A fitted model's guesses for materials that may not exist:

SbOI (C2/m) was studied in ML-r²SCAN+rVV10, where its formation energy per atom equals -1.0 eV atom⁻¹. CuScSe2 (I-42d, no. 122) was studied in ML-r²SCAN and r²SCAN+rVV10, where its static dielectric constant ε0 equals 10. monolayer MoSe2 on ZrSiS was studied in ML-r²SCAN+rVV10, where its unrelaxed work of adhesion equals 0.3 J/m². Within ML-r²SCAN, crystalline Hf3AuN4 in contact with a-ZrO2 (remark: a learned potential made the glass) is found to have an unrelaxed W_sep of 2.4 J/m². Within ML-r²SCAN, MgCd2ZnSe4 (I-4) is found to have a direction-averaged phonon thermal conductivity of the isotopically pure crystal at 300 K from the Boltzmann transport equation with r2SCAN of 6 W/m·K. Within ML-r²SCAN, Sc3TaCu3Pd3Pt6 (P21/m) is found to have a modulus of rigidity (G) of 73 GPa. Within ML-HSE06+SOC, the InGaAs (25% In)/InGaAs (6.25% In) heterojunction on a (001) GaAs substrate (remark: this method failed a lab check) is found to have a valence-band edge of In0.25Ga0.75As above that of In0.0625Ga0.9375As of 0.1 eV. Within ML-r²SCAN+rVV10, an Im-3m Na(100)/Fd-3m ZnGa2O4(100) stack, coincidence cell 2 (remark: this method failed a lab check) is found to have a work of separation per unit area of 1.9 J/m². amorphous strontium silicon magnesium oxide (Si/(Sr+Si+Mg) = 0.43, Mg/(Sr+Si+Mg) = 0.07) was studied in ML-r²SCAN+rVV10 (remark: a learned potential made the glass), where its Young's modulus equals 65 GPa. Within ML-HSE06, CaZnPF (P4/nmm) is found to have an estimated VBM–CBM gap of 2.0 eV. CuSnTeO6 (C2/c, no. 15) was studied in ML-HSE06, where its estimated VBM–CBM gap equals 3.4 eV. PtTe on ZnTe(110) was studied in ML-r²SCAN, where its interfacial energy σ equals 0.6 J/m².